formula; functional; remark; interfacial cleavage energy [J/m^2]
film of rhodium(111) on molybdenum monoboride (110); ML-r2SCAN+rVV10; this method failed a lab check; 4.61
film of palladium(001) on platinum silicide (011); ML-r2SCAN+rVV10; this method failed a lab check; 3.79
film of antimony(0001) on dinickel boride (112); ML-r2SCAN+rVV10; this method failed a lab check; 1.83
Sn(100) on AlPO4(10−12) (berlinite structure); ML-r2SCAN+rVV10; this method failed a lab check; 0.28